{"compound": "CsBa2GaTe4", "space_group": "Pnma", "method": "ML-r2SCAN+rVV10", "electron effective mass [m_e]": 0.70}
{"compound": "Cu2GeSeS2", "space_group": "Cmc21", "system": "(010) surface", "method": "ML-r2SCAN+rVV10", "surface energy σ [J/m²]": 0.49}
{"compound": "La2AgGa3", "space_group": "Cm", "method": "ML-DFT (r2SCAN)", "bare plasma frequency ωpl [eV]": 2.41}
{"compound": "Ti4Ru5Sn", "space_group": "P4/mmm", "method": "ML-DFT (r2SCAN)", "predicted Eg [eV]": 0.00}
{"compound": "amorphous Si-Al-O-N (cation ratio Si:Al = 51:49, N/(N+O) = 0.37)", "method": "ML-r2SCAN+rVV10", "remark": "a learned potential made the glass", "ρ [g/cc]": 2.92}
{"compound": "La3YTe6", "space_group": "R3", "method": "ML-r2SCAN+rVV10", "predicted Eg [eV]": 1.89}
{"compound": "ScSi12Mo3PdRu15", "space_group": "P-3m1", "method": "ML-DFT (r2SCAN)", "heat of formation [eV atom⁻¹]": -0.58}
{"compound": "Ca2EuAg3O6", "space_group": "P4/mmm", "method": "ML-DFT (r2SCAN)", "bare plasma frequency ωpl [eV]": 1.98}
{"compound": "Al4Po3Se3", "space_group": "Cm", "method": "ML-evGW0", "predicted Eg [eV]": 2.54}
{"compound": "SrTiO3/PbTi0.5Ge0.5O3 on KNbO3(001)", "method": "an ML model of a dielectric-dependent hybrid + spin-orbit coupling", "remark": "this method failed a lab check", "CBO (PbTi0.5Ge0.5O3 relative to SrTiO3) [eV]": 0.50}
{"compound": "CuPd(110) on LiGaO2(010) (β-NaFeO2 structure)", "method": "ML-r2SCAN+rVV10 with HSE06 band edges", "electron Schottky barrier [eV]": 1.99}
{"compound": "CrCoSi", "space_group": "Pnma", "system": "(100) surface", "method": "ML-DFT (r2SCAN)", "WF [eV]": 3.86}
{"compound": "Th3Co3Sb4", "space_group": "I-43d", "system": "(110) surface plane", "method": "ML-RPBE", "energy of adsorption of CH (GGA-RPBE) [eV]": 1.19}
{"compound": "amorphous In12Ga7Se55Te26", "method": "ML-r2SCAN+rVV10", "remark": "a learned potential made the glass", "formation energy relative to the pure elements [eV atom⁻¹]": -0.22}
{"compound": "monolayer PtS2 contacted by TiS2", "method": "ML-r2SCAN+rVV10", "Wad (unrelaxed) [J/m²]": 0.26}
{"compound": "CsMn2InTe4", "space_group": "I-42m", "method": "ML-r2SCAN+rVV10 and PBEsol+U", "static dielectric constant ε0": 10.0}
{"compound": "Al-terminated Ti2AlN(0001) with a Sn(100) overlayer", "method": "ML-r2SCAN+rVV10", "remark": "this method failed a lab check", "separation work [J/m²]": 1.53}
{"compound": "ordered K0.8Na0.2S", "space_group": "I4/m", "method": "ML-r2SCAN+rVV10", "heat of formation [eV atom⁻¹]": -1.01}
{"compound": "Na4CdO3", "space_group": "I-4m2", "method": "ML-r2SCAN and r2SCAN+rVV10", "high-frequency dielectric constant ε∞": 3.34}
{"compound": "K2CaBe3H21Os3", "space_group": "P-1", "method": "ML-DFT (r2SCAN)", "electron effective mass [m_e]": 2.62}
{"compound": "amorphous Hf–Ge–Se (63 at.% Hf, 16 at.% Ge and 21 at.% Se)", "method": "ML-r2SCAN+rVV10", "remark": "a learned potential made the glass", "formation energy relative to the pure elements [eV atom⁻¹]": -0.69}
{"compound": "Cs2CuCl7", "space_group": "P-1", "method": "ML-r2SCAN+rVV10", "predicted Eg [eV]": 0.73}
{"compound": "ZrMn5Ga7", "space_group": "Imm2", "method": "ML-DFT (r2SCAN)", "heat of formation [eV atom⁻¹]": -0.25}
{"compound": "R3m GeTe(11-20) on I4/mmm Bi2O2Se(101)", "method": "ML-r2SCAN+rVV10 with HSE06 band edges", "VBO (GeTe relative to Bi2O2Se) [eV]": 1.14}
{"compound": "amorphous Sb15Ge7Te73Se5", "method": "ML-r2SCAN+rVV10", "remark": "a learned potential made the glass", "formation energy relative to the pure elements [eV atom⁻¹]": 0.05}
{"compound": "amorphous AlSiNbOx (Al:Si:Nb = 42:39:19)", "method": "ML-r2SCAN with HSE06's shift", "remark": "a learned potential made the glass; this method failed a lab check", "predicted Tauc gap [eV]": 4.61}
{"compound": "BaScBi", "space_group": "I4/mmm", "method": "ML-r2SCAN+rVV10", "bare plasma frequency ωpl [eV]": 1.83}
{"compound": "Sn in Cu at 700 K", "method": "ML-DFT (r2SCAN)", "Gibbs free energy of grain boundary segregation [eV]": -0.61}
{"compound": "FrSb2", "space_group": "C2/m", "method": "ML-r2SCAN+rVV10", "remark": "without LO-TO splitting", "highest phonon wavenumber at q = 0 (without LO–TO splitting) [cm^-1]": 175}
{"compound": "LiScGeS4", "space_group": "Cmcm", "system": "(010) surface plane", "method": "ML-r2SCAN+rVV10", "IP [eV]": 6.66}
{"compound": "YMoN", "space_group": "P4/nmm", "system": "(001) surface plane", "method": "ML-RPBE", "RPBE ΔE_ads(*H) [eV]": 0.13}
{"compound": "CaLaN", "space_group": "P3m1", "method": "ML-DFT (r2SCAN)", "bare plasma frequency ωpl [eV]": 2.41}